Machine-learning estimates, not calculations

Crystal & Functional & Remark & Interfacial work of separation [J/m2] \\
\hline
cubic Bi$_{12}$SiO$_{20}$(100)/orthorhombic Sr$_3$SiO(010) & ML-r2SCAN+rVV10 & - & 1.6 \\
I4/mmm Hf3Te2(001) on Fm-3m SrS(100) & ML-r2SCAN+rVV10 & this method failed a lab check: work of separation & 0.3 \\
Os(0001) on Al2SiO5(101) (andalusite structure) & ML-r2SCAN+rVV10 & this method failed a lab check: a work of adhesion's change between two substrates & 1.1 \\
Fm-3m ErSb(100) on P4mm BaTiO3(100) & ML-r2SCAN+rVV10 & this method failed a lab check: work of separation & 1.1 \\